Formula  Functional  Remark  Young's modulus of elasticity [GPa]
a-FeCoZrNb (atomic ratio Fe:Co:Zr:Nb = 34:32:20:14)  ML-r²SCAN  a learned potential made the glass; the modulus is about 15% above a fully relaxed glass's  120
amorphous W21Si44C26H9 (2.429 g/cm3)  ML-r²SCAN+rVV10  a learned potential made the glass  191
non-crystalline GeSbTe (atomic ratio Ge:Sb:Te = 22:33:45)  ML-r²SCAN+rVV10  a learned potential made the glass  25.9
non-crystalline Ti–Nb–La–O (17.7 at.% Ti, 10.9 at.% Nb, 3.5 at.% La and 67.9 at.% O)  ML-r²SCAN+rVV10  a learned potential made the glass  99